Crystal & Symmetry & Case & Functional & Remark & Result \\
\hline
AlGaN$_2$(0001) with a Nb$_3$Au overlayer & - & - & ML-r2SCAN & - & interface energy per unit area 0.68 J/m2 \\
Be2NiF6 & P-31m & - & ML-HSE06 & - & predicted band gap 6.72 eV \\
Sr$_2$AsScO$_6$ & P2$_1$/c & vacant Sc site & ML-r2SCAN with HSE06 band edges & further charges may be stable & (1+/0) donor level above the valence band 1.08 eV \\
Ca$_3$Ag$_2$ (310) surface & P4/mbm & - & an ML model of the study of adsorption in HSE06 (starting from r2SCAN's structures) & - & DFT-HSE06 adsorption energy of atomic sulfur -3.08 eV \\
LaSnO$_4$ & C2/c & - & ML-r2SCAN & without LO-TO splitting & top zone-centre optical mode 725 cm-1 \\
HfMn$_2$Al$_2$Ga$_4$Ag$_{10}$ & I4/mmm & - & ML-r2SCAN & - & elastic shear modulus 28.5 GPa \\
Pd(111) on top of BaO-terminated BaTiO$_3$(001) & - & - & ML-r2SCAN+rVV10 with HSE06 band edges & - & electron Schottky barrier 2.38 eV \\
Pn-3m SiC2N4(110) on Fm-3m HgO(100) & - & - & ML-r2SCAN+rVV10 & this method failed a lab check & W$_{sep}$ 0.65 J/m2 \\
H$_2$HfO$_3$ & Cmmm & - & ML-HSE06 & - & predicted band gap 5.53 eV \\
InP with an a-Ti$_{0.8}$Hf$_{0.2}$O$_{1.45}$N$_{0.36}$ overlayer & - & - & ML-r2SCAN with hybrid band edges & a learned potential made the glass; this method failed a lab check & conduction-band offset (Ti$_{0.8}$Hf$_{0.2}$O$_{1.45}$N$_{0.36}$ minus InP) 1.04 eV \\
BaNiO3(11-20) (P63/mmc)/4H SiC(10-10) junction & - & - & ML-r2SCAN+rVV10 & this method failed a lab check & W$_{sep}$ 2.81 J/m2 \\
Rb6BaCl8 & Fm-3m & (110) surface & ML-r2SCAN+rVV10 & - & surface formation energy 0.26 J/m2 \\
GeO$_2$–CaO–Y$_2$O$_3$ glass (73.1 mol% GeO$_2$, 25.4 mol% CaO, 1.5 mol% Y$_2$O$_3$) & - & - & ML-r2SCAN with HSE06's shift & a learned potential made the glass; this method failed a lab check & predicted Tauc gap 4.46 eV \\
NaTa7Bi2C6 & P-6m2 & - & ML-r2SCAN & - & predicted band gap 0.00 eV \\
hexagonal AlB$_2$(10$\bar{1}$2) on a rhombohedral LiNbO$_3$(11$\bar{2}$0) substrate & - & - & ML-r2SCAN+rVV10 with HSE06 band edges & this method failed a lab check & electron Schottky barrier 0.60 eV \\
LaSc$_{0.75}$Ga$_{0.25}$O$_3$/BaTi$_{0.75}$Sn$_{0.25}$O$_3$ on a (001) Ba$_{0.5}$Sr$_{0.5}$Zr$_{0.75}$Ti$_{0.25}$O$_3$ substrate & - & - & an ML model of a dielectric-dependent hybrid+SOC & this method failed a lab check & conduction-band offset (BaSn$_{0.25}$Ti$_{0.75}$O$_3$ minus LaGa$_{0.25}$Sc$_{0.75}$O$_3$) -2.84 eV \\